Learned estimates of DFT results for possibly hypothetical materials (not simulated directly):

Calculations on Mg2Zn4Ge3O12 (Fd-3m) with ML-HSE06, of the electrons alone, at long wavelengths yield a refractive index of 1.9.
With ML-r2SCAN+U and HSE06, we obtain for BaCo2(PO4)2 (P2_1/c) a refractive index of 1.65.